Estimates, from a fitted model

ML-estimated a lattice parameter [Å]:
Ni₈Au₈SF (P4, #75): 7.8
SrLi₂Mg₂Ge₂ (R3̄m, #166): 4.45
Zr₆.₂₂Mg₀.₀₂₁₉Mn₀.₇₀₈₁Te₂.₀₅ (P6̄2m, #189): 8.2
Be₁₂Nb (I4/mmm, #139): 7.6
HoAgTl₂ (P4/mmm, #123): 6.15
Ti₅S₄ (I4/m, #87): 9.3
EuTiSn₆ (P4/mmm, #123): 4.97
ZrSr₄P₂ (P4₂/mnm, #136): 8.3
CaMgNiF4 (P213): 7.8
PTl (Pm3̄m, #221): 4.83
K₅Ba₈CrO₈ (I4̄, #82): 8.2
Hf₄GaB₃ (P6₃/mmc, #194): 4.43
La₀.₃₉Pb₀.₆₁MnO₃ (R3̄c, #167): 5.40
Ba6K2Mn2W2O17 (P63/mmc): 6.3
ErH₃CN₃ (P6₃/m, #176): 6.06
YCuIr4 (P6/mmm): 5.92